Approximate values from a learned model (not calculations)

formula; symmetry; method; wavelength of the reflectance dip [nm]
In4IrSrTi2; R-3m; ML-DFT-r2SCAN; 459
In3La3NiRh2; C2; ML-DFT-r2SCAN; 537
MoSi5; P-1; ML-DFT-r2SCAN; 586
Pd9Sc2Zn; P4/mmm; ML-DFT-r2SCAN; 750
Sb2Sc3Y2; C2/m; ML-r²SCAN+rVV10; 520
NSnTaTi2; P4/mmm; ML-DFT-r2SCAN; 530
CuFe4Sc5; P4/mmm; ML-DFT-r2SCAN; 480
B4BaRh4; P4_2/n; ML-DFT-r2SCAN; 541
C4MoNb2Ti; R-3m; ML-DFT-r2SCAN; 475
Ag3Al4SiY2; P-4m2; ML-DFT-r2SCAN; 567
MoNiPd; Imm2; ML-DFT-r2SCAN; 608
HfTe4Y5; P4/mmm; ML-DFT-r2SCAN; 454
InP3Y4; Pm-3m; ML-DFT-r2SCAN; 569
As2BaCuNi; I-4m2; ML-DFT-r2SCAN; 494
Au4Ba2BiIn3; R-3m; ML-DFT-r2SCAN; 479
AsNbTaV; P4mm; ML-DFT-r2SCAN; 458
CuSi6Ti5; Immm; ML-DFT-r2SCAN; 446
SrSc2Nb6; P6/mmm; ML-DFT-r2SCAN; 498
CoGaPtSc; F-43m; ML-DFT-r2SCAN; 547
FeGeNd; Pnma; ML-DFT-r2SCAN; 510
Ba4Ca2CuMn; C2/m; ML-DFT-r2SCAN; 449
Sc8As3Te4S; R-3m; ML-DFT-r2SCAN; 498
AlCaCu2Y; Imm2; ML-DFT-r2SCAN; 440
Ba2Dy2Ga2CuPtO2; Amm2; ML-DFT-r2SCAN; 473